Estimates, from a fitted model

For each compound: ML-estimated volume per atom [Å³]; ML-estimated shear modulus [GPa]; ML-estimated energy of formation [eV/atom]
CuAu2O4 is 12.4 38.3 -0.30
Br$_{2}$CaH$_{4}$O$_{5}$Se$_{6}$ is 18.6 9.2 -0.9
Mo$_{2}$O$_{8}$RbY is 15.8 22.2 -2.5
SrLi2Ta2S7 is 20 29.7 -1.4
Y12La3WPt3 is 29 23.0 -0.47
CaTe$_{3}$Zr is 31 20.8 -1.3
H$_{5}$C$_{5.4}$Ga$_{0.6}$SeBr is 13.7 4.64 -0.02
N$_{14}$P$_{4}$SrTi$_{2}$ is 12.1 58 -0.70
DyH$_{2}$KO$_{9}$Ru$_{2}$S is 11.7 35.0 -1.8
ErH5C4S0.96Se0.04N2O7 is 10.4 16.2 -1.2
Ba$_{3}$MgO$_{6}$Pt is 15.4 52 -2.5
Sr5Si2CO11 is 14.4 39.5 -3.2
Cs$_{2}$Ge$_{3}$HgSe$_{8}$ is 31 10.0 -0.64
SrGaF5 (P212121) is 13.2 27.2 -3.5
AuGa$_{6}$P$_{4}$Tb$_{2}$ is 19.7 43.5 -0.68
Zr2Rh21B6 is 12.7 97 -0.43
Au$_{3}$C$_{6}$CsN$_{6}$Zn is 20 10.0 0.19
Ni$_{14}$OPr$_{2}$ is 13.1 63 -0.33
CdCo$_{2}$Se$_{3}$ is 20 24.1 -0.41
Br$_{3}$FeH$_{4}$O$_{2}$Rb is 17.8 9.4 -1.2
HoIr$_{2}$Mg$_{2}$ is 19.1 37.7 -0.55
Sn$_{3}$Ti is 22 37.9 -0.27
Hf4ZnH6SN is 10.5 69 -0.8
MnVTaO6 is 11.7 48.7 -2.6
BNa$_{2}$RbS$_{3}$ is 24 9.3 -1.2
N$_{4}$Na$_{2}$O$_{4}$PdSn$_{4}$ is 13.1 62 -0.9
Gd4LiAlO8 (F-43m) is 13.1 65 -3.6
Ag$_{3}$Na$_{3}$S$_{2}$Te$_{3}$W is 25 10.1 -0.54
Cl$_{6}$Eu$_{5}$Se$_{4}$Si is 27 18.8 -2.3
H$_{2}$MgO$_{5}$SiSr (P2$_{1}$/c) is 10.7 43.6 -2.7
BaF$_{6}$Li$_{2}$ (P$\bar{3}$1m) is 12.6 19.7 -2.9
Cs$_{8}$H$_{15}$Ni$_{5}$ is 21 7.5 -0.23